Machine-learning estimates, not calculations

ML-predicted r²SCAN+rVV10 gives a TaSi2(10-10) [P6422]/PtSn2(110) [Fm-3m] junction a work of separation W_sep of 2.35 J/m^2.
ML-predicted r²SCAN+rVV10 gives P63/mmc Ru(0001) on R3m MoS2(0001) (remark: this method failed a lab check: work of separation) a work of separation W_sep of 1.71 J/m^2.
ML-predicted r²SCAN+rVV10 predicts that a LaNi2(100) [Fd-3m]/TcP3(100) [Pnma] junction (remark: this method failed a lab check: work of separation) has a work of separation W_sep of 3.01 J/m^2.
ML-predicted r²SCAN+rVV10 predicts that a TiW(110) [Fd-3m] [bcc (110)]/Hf5Te4(110) [I4/m] junction has a work of separation W_sep of 2.25 J/m^2.
ML-predicted r²SCAN+rVV10 predicts that P42/n Hf3Ge(100) on Pm-3m ScPt3(100) has a work of separation W_sep of 5.14 J/m^2.
ML-predicted r²SCAN+rVV10 gives Fm-3m NbC(100) on Pnma Co2Si(100) a work of separation W_sep of 4.28 J/m^2.
ML-predicted r²SCAN+rVV10 gives a CaAg(010) [Cmcm]/Co2AlSi2(0001) [P-3m1] junction a work of separation W_sep of 1.95 J/m^2.
ML-predicted r²SCAN+rVV10 predicts that an YSb(100) [Fm-3m]/RbLaS2(10-14) [R-3m] junction (remark: this method failed a lab check: work of separation) has a work of separation W_sep of 1 J/m^2.
ML-predicted r²SCAN+rVV10 gives a LaCu2(10-11) [P6/mmm]/CdS(111)A [F-43m] junction (remark: this method failed a lab check: work of separation) a work of separation W_sep of 1.58 J/m^2.
ML-predicted r²SCAN+rVV10 gives a Ti3AlC(110) [Pm-3m]/CdSe(110) [F-43m] junction (remark: this method failed a lab check: work of separation) a work of separation W_sep of 2.65 J/m^2.
ML-predicted r²SCAN+rVV10 gives a WSi2(001) [I4/mmm]/CdSe(10-10) [P63mc] junction (remark: this method failed a lab check: work of separation) a work of separation W_sep of 1.01 J/m^2.
ML-predicted r²SCAN+rVV10 gives Pm-3m NbO(110) on Im-3m Cr(100) a work of separation W_sep of 1.94 J/m^2.
ML-predicted r²SCAN+rVV10 gives a LiZn(110) [Fd-3m]/Cr(100) [Im-3m] junction a work of separation W_sep of 2.03 J/m^2.
ML-predicted r²SCAN+rVV10 predicts that a BiSe2(100) [C2/m]/Sb2Se3(100) [Pnma] junction has a work of separation W_sep of 0.45 J/m^2.
ML-predicted r²SCAN+rVV10 predicts that a WN(0001) [P-6m2]/SiC(110) [F-43m] junction (remark: this method failed a lab check: work of separation) has a work of separation W_sep of 4.51 J/m^2.
ML-predicted r²SCAN+rVV10 predicts that Im-3m W(110) on P42/mnm CoF2(100) (remark: this method failed a lab check: work of separation) has a work of separation W_sep of 2.02 J/m^2.